Al2Au2Y (I4/mmm, no. 139), (112) slab by ML-DFT-r2SCAN → surface formation energy 1.2 J/m2
In4Y2O9 (P63cm, no. 185), (21-30) slab by ML-DFT-r2SCAN → surface formation energy 1.1 J/m2
HgPbTeO6 (P312, no. 149) by ML-r2SCAN+U → elastic shear modulus 32 GPa
weberite-type NbNd3O7 (Cmcm, no. 63), Mg(Nd) center by an ML model of the study of a defect (r2SCAN, against HSE06's band edges) (remark: further charges may be stable) → formation energy of the defect with the Fermi level at mid-gap, under growth conditions that favour it 0.9 eV
C2221 Y3TaO7 (100) with a F-43m ZnS (110) overlayer by ML-r2SCAN+rVV10 (remark: this method failed a lab check) → ideal work of separation 0.9 J/m2
SnBe2Se4 (I-42m, no. 121) by ML-DFT-r2SCAN (remark: without LO-TO splitting) → highest Γ-point phonon frequency 523 cm⁻¹
Ir2Pd5Pt5 (Pm) by ML-DFT-PBEsol → bulk resistivity at room temperature 27 μΩ·cm
I4/mmm TaNi2 (001)/P213 ZrOS (100) Schottky contact by ML-r2SCAN+rVV10 with HSE06 band edges (remark: this method failed a lab check) → Schottky barrier to the conduction band 1.1 eV
zinc tin arsenide (ZnSnAs2) (I-42d, no. 122), (101) slab, from the bulk band edges by ML-DFT-HSE06 → ionization potential (IP) 4.9 eV
junction between β-AlGaO3 and β-Al0.75In0.5Ga0.75O3 grown on β-Al0.75In0.5Ga0.75O3(−201) by an ML model of a dielectric-dependent hybrid + SOC (remark: this method failed a lab check) → conduction band offset (β-Al0.75In0.5Ga0.75O3 relative to β-AlGaO3) -0.5 eV
ScY6As4 (Cmcm, no. 63) by ML-DFT-HSE06 → predicted E_gap 0.0 eV
non-crystalline silicon titanium oxynitride (Si0.93Ti0.07O1.286N0.476) by ML-DFT-r2SCAN (remark: a learned potential made the glass) → per-atom formation energy -2.3 eV/atom